# Approximate values from a learned model for known or invented materials (not calculations)

We ran ML-r2SCAN+rVV10 with HSE06 band edges on Ca3SiO (110)/CdTe (110), coincidence cell 2 and found that its valence band offset E_v(Ca3SiO) − E_v(CdTe) is 1.5 eV.
We ran ML-r2SCAN+rVV10 with HSE06 band edges on SnTe (110)/ferroelectric orthorhombic HfO2 (210) and found that its valence band offset E_v(SnTe) − E_v(HfO2) is 4.0 eV.
We ran ML-r2SCAN+rVV10 with HSE06 band edges on Pna21 BiInO3(110) on Pm-3m RbCaBr3(100) and found that its valence band offset E_v(BiInO3) − E_v(RbCaBr3) is 0.3 eV.
We ran ML-r2SCAN+rVV10 with HSE06 band edges on LiNbO2 (0001)/CuGaS2 (110) and found that its valence band offset E_v(LiNbO2) − E_v(CuGaS2) is 1.6 eV.